At the ML-DFT-r2SCAN level, the Zr-Pd-Al compound Zr6PdAl5 (Cmmm, No. 65) shows an elastic constant (C12) of 71 GPa.

According to ML-r²SCAN+rVV10 and r²SCAN, RbPbVS4 (P21/m) has an elastic constant (C12) of 11 GPa.

At the ML-DFT-r2SCAN level, Ba2PrPdO6 (barium praseodymium palladium oxide) (C2/m, No. 12) shows an elastic constant (C12) of 82 GPa.

At the ML-r²SCAN+rVV10 level, Mn3TlGeTe16 (P3m1, No. 156) shows an elastic constant (C12) of 17 GPa.

According to ML-DFT-r2SCAN, Ba3SrSb2Pt2O13 (Cm, No. 8) has an elastic constant (C12) of 73 GPa.

According to ML-DFT-r2SCAN, CeTiGe3 (cerium titanium germanide) (P63/mmc, No. 194) has an elastic constant (C12) of 60 GPa.

According to ML-r²SCAN+rVV10, Nb6SnSe2Te3 (C2/m, No. 12) has an elastic constant (C12) of 43 GPa.

According to ML-DFT-r2SCAN, La10(PO4)6Te (P-3) has an elastic constant (C12) of 73 GPa.

According to ML-DFT-r2SCAN, the Hf-Ti-Ru compound HfTi2Ru (P4/mmm, No. 123) has an elastic constant (C12) of 80 GPa.

At the ML-r²SCAN+U level, Fe2CuHgB2O8 (Cm) shows an elastic constant (C12) of 104 GPa.

At the ML-DFT-r2SCAN level, the Sc-Rh-Sn compound Sc2Rh3Sn (Cmmm, No. 65) shows an elastic constant (C12) of 108 GPa.

At the ML-DFT-r2SCAN level, Na3Ca2Zn5 (Fdd2) shows an elastic constant (C12) of 19 GPa.